Rough figures, taken from calculations and perturbed at random.

[approximate HSE06] The binding energy (positive if they attract) (Al_Zn(+1) + Cl_S(+1) → Al_Zn–Cl_S(+2)) for Al on Zn's site next to Cl on S's site in zinc-blende ZnS (F-43m) (remark: Al_Zn–Cl_S(+2) is lower with its parts further apart) is -0.7 eV.
If approximate HSE06 is used for a complex of a Hf substitutional on Zr and a native O interstitial in monoclinic zirconia, the resulting binding energy (positive if they attract) (Hf_Zr(0) + O_i(0) → Hf_Zr–O_i(0)) is -0.57 eV.
Q: What is the approximate HSE06 binding energy (positive if they attract) (Ga_Hf(-1) + Si_Hf(+1) → Ga_Hf–Si_Hf(0)) for a complex of a Ga substitutional on Hf and a Si substitutional on Hf in monoclinic HZO (#7, ordered alloy)? A: about 0.59 eV.
The binding energy (positive if they attract) (C_O(-1) + Cu_i(+1) → C_O–Cu_i(0)) that approximate HSE06 assigns to a complex of a C substitutional on O and the Cu interstitial in sapphire (alumina) (remark: a level of C_O–Cu_i may be missing) is 2.05 eV.
Based on approximate HSE06, the binding energy (positive if they attract) (Fermi level at the conduction band's bottom) for a complex of an Al substitutional on Si and a Hf substitutional on Si in alpha-quartz silica is estimated at about -0.29 eV.
The table lists the approximate HSE06 binding energy (positive if they attract) (Fermi level at the host's own trapped hole's level) for Hf on Ge's site next to a vacancy of Ge in α-quartz GeO2 (P3121) (remark: the host may rearrange around Hf_Ge–v_Ge(+2); a lower state of Hf_Ge–v_Ge(+2) may be missing; v_Ge can rearrange into a lower defect) as about 2.37 eV.
Using approximate PBE0, we find that the binding energy (positive if they attract) (La_Hf(0) + Sr_Hf(+1) → La_Hf–Sr_Hf(+1)) for La on Hf's site next to Sr on Hf's site in HfZrO4 (Pc, an ordered alloy) (remark: the host may rearrange around La_Hf–Sr_Hf(+1); the host may rearrange around Sr_Hf(+1)) is 0.3 eV.
Our approximate PBE0 estimate of the binding energy (positive if they attract) (In_Hf(-1) + Cu_i(+1) → In_Hf–Cu_i(0)) for a complex of an In substitutional on Hf and the Cu interstitial in monoclinic hafnium oxide (#14) is about 0.6 eV.
Question: For a complex of a N substitutional on O and a Zr substitutional on Si in alpha-quartz silica, what is the binding energy (positive if they attract) (N_O(-1) + Zr_Si(0) → N_O–Zr_Si(-1)) in approximate HSE06? Answer: about -0.33 eV.
Approximate HSE06 predicts the binding energy (positive if they attract) (Fermi level at the valence band's top) for Ge on Al's site next to Zr on Al's site in alpha-Al2O3 (R-3c) to be about -0.09 eV.
For the binding energy (positive if they attract) (Ga_Zr(-1) + La_Zr(-1) → Ga_Zr–La_Zr(-2)) of a complex of a Ga substitutional on Zr and a La substitutional on Zr in monoclinic zirconia (#14), approximate PBE0 yields about 0.53 eV.
What does approximate PBE0 give for the binding energy (positive if they attract) (C_Si(0) + v_Si(-2) → C_Si–v_Si(-2)) of a complex of a C substitutional on Si and a Si monovacancy in beta-silicon nitride (remark: the host may rearrange around C_Si–v_Si(-2); C_Si–v_Si can rearrange into a lower defect; v_Si can rearrange into a lower defect)? about 1.52 eV.
System: P on Si's site next to Zr on Si's site in alpha-quartz SiO2 (P3221) (remark: the host may rearrange around P_Si–Zr_Si(-1)); functional: approximate HSE06; binding energy (positive if they attract) (Fermi level at the conduction band's bottom): about 1.05 eV.
The binding energy (positive if they attract) (Lu_Hf(-1) + Sc_Hf(-1) → Lu_Hf–Sc_Hf(-2)) that approximate PBE0 assigns to Lu on Hf's site next to Sc on Hf's site in monoclinic HfO2 (P21/c) is about -0.25 eV.
Turning to a complex of a Cl substitutional on S and a F substitutional on S in 2H-molybdenum disulfide (#194), the approximate HSE06 binding energy (positive if they attract) (Cl_S(0) + F_S(-1) → Cl_S–F_S(-1)) amounts to 0.90 eV.
If you need the binding energy (positive if they attract) (Si_Hf(+1) + Si_Hf(+2) → Si_Hf–Si_Hf(+3)) for a complex of Si on the Hf site and Si on the Hf site in tetragonal hafnium silicate (#141) (remark: the host may rearrange around Si_Hf(+2)), approximate PBE0 gives about 1.50 eV.
When a complex of a C substitutional on N and a Mg substitutional on B in c-boron nitride is treated with approximate HSE06, the binding energy (positive if they attract) (C_N(0) + Mg_B(0) → C_N–Mg_B(0)) is about 1.9 eV.
